Surrogate-model predictions for materials that may not exist (not simulated directly)

At the ML-r2SCAN level, Sc5V3ZnMo7 [C2/m] shows an energy change from FM to the most stable non-FM ordering of -2 meV per magnetic atom. At the ML-HSE06 level, Ba3TiMoO8 [R3m] shows an energy change from FM to the most stable non-FM ordering of -1 meV per magnetic atom.